At the ML-r2SCAN meta-GGA level, the (20-21) surface of La3Al12SnPt3Pb3 (space group P63/m) shows a surface energy of 0.98 J/m2.
According to ML-r2SCAN meta-GGA, the (010) face of InNb6Si (space group Pmna) has a surface energy of 2.14 J/m2.
At the ML-r2SCAN meta-GGA level, the (31-42) face of Rb4CAsI3 (space group R3m) shows a surface energy of 0.14 J/m2.
According to ML-r2SCAN meta-GGA, the (10-10) face of hafnium digermanide (HfGe2) (space group P6_222) has a surface energy of 1.45 J/m2.
According to ML-r2SCAN meta-GGA, the (010) face of CuGePSe (space group Pca2_1) has a surface energy of 0.31 J/m2.
At the ML-r2SCAN meta-GGA level, the (001) face of NbSc2CsS4 (space group Pm) shows a surface energy of 0.34 J/m2.
According to ML-r2SCAN meta-GGA, the (001) surface of C10H12MnN2O6 (space group C2/c) has a surface energy of 0.21 J/m2.
According to ML-r2SCAN meta-GGA, the (111) face of CuZrHfSi4 (space group Cmcm) has a surface energy of 1.83 J/m2.
According to ML-r2SCAN meta-GGA, the (104) surface of Mn4Be3Al (space group P4/mmm) has a surface energy of 2.00 J/m2.
According to ML-r2SCAN meta-GGA, the (321) face of Y3Te4 (space group I-43d) has a surface energy of 0.46 J/m2.
According to ML-r2SCAN meta-GGA, the (201) surface of Hf9Co4Rh2 (space group P4/mbm) has a surface energy of 2.15 J/m2.
According to ML-r2SCAN meta-GGA, the (101) surface of BaNi2As4 (space group I4/mmm) has a surface energy of 0.55 J/m2.